Ca$_{3}$La$_{2}$SiOs$_{2}$O$_{12}$ [Ima2, no. 46] / ML-DFT (r2SCAN) / rigidity modulus 65 GPa
Mg4NiMn2FeO8 [I4/mmm] / ML-hybrid DFT (HSE06) / predicted bandgap energy 2.55 eV
YIr$_{4}$B$_{4}$ [P4$_{2}$/n, no. 86], (001) face / an ML model of the study of adsorption in HSE06 (starting from r2SCAN's structures) / ΔE_S* (HSE06) -2.13 eV
magnesium metaphosphate [C2/c, no. 15] / ML-r2SCAN+rVV10 / formation energy from the elements -2.63 eV atom⁻¹
Tl$_{4}$Ni$_{7}$(PO$_{4}$)$_{6}$ [Cm, no. 8] / ML-r2SCAN+U (remark: without LO-TO splitting) / highest phonon wavenumber at q = 0 (without LO–TO splitting) 1138 1/cm
NaTe$_{3}$Se$_{3}$O$_{8}$ [Fmm2, no. 42] / ML-DFT (r2SCAN) / predicted bandgap energy 0.00 eV
a-SiO$_{2}$-Ta$_{2}$O$_{5}$-Al$_{2}$O$_{3}$ (molar ratio 56.1:25.2:18.7) / an ML model of a learned potential / dens. 4.07 g/cm3
Pt$_{2}$Si (100) on top of Si$_{3}$Ge (112) [diamond structure (110)] / ML-r2SCAN+rVV10 with HSE06 band edges (remark: this method failed a lab check) / n-type Schottky barrier height 0.46 eV
SrRh$_{4}$Cu$_{3}$ [P4/mmm, no. 123] / ML-DFT (r2SCAN) / formation energy from the elements 0.02 eV atom⁻¹
Rh (100)–1L-SnO interface / ML-r2SCAN+rVV10 with HSE06 band edges (remark: this method failed a lab check) / n-type Schottky barrier height 2.08 eV
pentatitanium trisilicide [P6$_{3}$/mcm, no. 193], Ti and Si on each other's sites, charge: 0 / ML-DFT (r2SCAN) / formation energy of a close antisite pair 4.19 eV
Ga$_{2}$Se$_{3}$ (010) with a cubic CdSe (110) overlayer / ML-r2SCAN+rVV10 (remark: this method failed a lab check) / interfacial work of separation 0.60 J/m2